Estimates, from a fitted model

Columns: ML-estimated volume per atom [Å³ per atom]; ML-estimated formation enthalpy [eV/atom]
ScGaRu2, 14.9, -0.55
BiPb3Zn4O12, 12.5, -1.30
ErI2Si, 33, -1.16
IrNa3O4, 11.8, -1.49
ZnScRb2F7, 15.5, -3.45
BaSrGaPGe, 28, -0.85
ZnTe0.95S0.05, 28, -0.62
Ag4.2Cu1.8As4O9, 14.4, -0.89